Machine-learning estimates, not calculations

## polar orthorhombic HfO₂ (Pca2₁), As_O–Sr_Hf pair
ML-predicted DFT-HSE06 results
remark: shallow levels aren't counted
(−/3−) defect level above the top of the valence band: 3.08 eV

## 4H-SiC, complex of Co in an interstitial position and vanadium in an interstitial position
estimated DFT-HSE06 results
remark: shallow levels aren't counted
(3+/2+) defect level above the top of the valence band: 0.62 eV

## ordered Hf₀.₅Zr₀.₅O₂ (Pc), In_Hf–N_O pair, ordered alloy
ML-estimated DFT-HSE06 results
remark: shallow levels aren't counted
(4+/3+) defect level above the top of the valence band: 1.25 eV

## cubic Y₂O₃, B_Y–N_O pair
surrogate DFT-HSE06 results
remark: shallow levels aren't counted
(2+/0) defect level above the top of the valence band: 2.33 eV

## rutile TiO2 (P42/mnm), Al on Ti's site next to Sn on Ti's site
ML-estimated DFT-HSE06 results
remark: shallow levels aren't counted
(+/−) defect level above the top of the valence band: 0.36 eV

## β-Si3N4 (P63/m), B on Si's site next to Ta on Si's site
surrogate DFT-HSE06 results
remark: shallow levels aren't counted
(+/0) defect level above the top of the valence band: 0.23 eV

## cubic Sc₂O₃ (Ia-3), Li_Sc–Sn_Sc pair
ML-estimated DFT-HSE06 results
remark: shallow levels aren't counted
(−/3−) defect level above the top of the valence band: 4.78 eV

## hexagonal La2O3 (P-3m1), interstitial Be next to interstitial Co
ML-DFT-HSE06 results
remark: shallow levels aren't counted
(0/−) defect level above the top of the valence band: 4.71 eV

## alpha-Al₂O₃ (R-3c), Br_O–Naᵢ pair
ML-predicted DFT-HSE06 results
remark: shallow levels aren't counted
(0/2−) defect level above the top of the valence band: 7.93 eV

## diamond cubic Si (Fd-3m), Ag_Si–Al_Si pair
ML-estimated DFT-HSE06 results
remark: shallow levels aren't counted
(0/−) defect level above the top of the valence band: 0.62 eV

## zinc-blende AlAs (F-43m), F on As's site next to interstitial Li
ML-DFT-HSE06 results
remark: shallow levels aren't counted
(3+/+) defect level above the top of the valence band: 0.46 eV

## InGaZnO4 (P2/m), La on Ga's site next to Li on Zn's site, an ordered alloy
ML-DFT-HSE06 results
remark: shallow levels aren't counted
(0/−) defect level above the top of the valence band: 0.85 eV

## wurtzite AlN, Cl_N–Hf_Al pair
surrogate DFT-HSE06 results
remark: shallow levels aren't counted
(0/−) defect level above the top of the valence band: 5.37 eV

## beta-Ga₂O₃ (C2/m), N_O–Fᵢ pair
surrogate DFT-HSE06 results
remark: shallow levels aren't counted
(+/0) defect level above the top of the valence band: 1.6 eV

## 2H-WSe₂, Ti_W–V_W pair
ML-DFT-HSE06 results
remark: shallow levels aren't counted
(0/−) defect level above the top of the valence band: 0.2 eV

## monoclinic ZrO2 (P21/c), Ca on Zr's site next to Zn on Zr's site
ML-estimated DFT-HSE06 results
remark: shallow levels aren't counted
(2−/4−) defect level above the top of the valence band: 2.08 eV

## quartz (SiO₂) (P3₂21), P_Si–Liᵢ pair
estimated DFT-HSE06 results
remark: shallow levels aren't counted
(2+/0) defect level above the top of the valence band: 4.31 eV

## hexagonal GeO₂, Nb_Ge–W_Ge pair
estimated DFT-HSE06 results
remark: shallow levels aren't counted
(3+/2+) defect level above the top of the valence band: 2.25 eV

## HfSiO4 (I41/amd), B on Hf's site next to Sn on Si's site
ML-DFT-HSE06 results
remark: shallow levels aren't counted
(0/−) defect level above the top of the valence band: 1.14 eV

## wurtzite GaN, Liᵢ–Oᵢ pair
ML-DFT-HSE06 results
remark: shallow levels aren't counted
(+/−) defect level above the top of the valence band: 2.14 eV

## ZB GaAs, Ca_Ga–Crᵢ pair
ML-predicted DFT-HSE06 results
remark: shallow levels aren't counted
(0/−) defect level above the top of the valence band: 1.35 eV

## rhombohedral perovskite LaAlO₃, Hf_Al–Nb_La pair
surrogate DFT-HSE06 results
remark: shallow levels aren't counted
(2+/+) defect level above the top of the valence band: 3.72 eV

## fluorite CaF₂, Si_F–Niᵢ pair
ML-predicted DFT-HSE06 results
remark: shallow levels aren't counted
(0/−) defect level above the top of the valence band: 5.82 eV

## bixbyite In2O3 (Ia-3), C on O's site next to interstitial Mn
ML-DFT-HSE06 results
remark: shallow levels aren't counted
(2+/+) defect level above the top of the valence band: 2.36 eV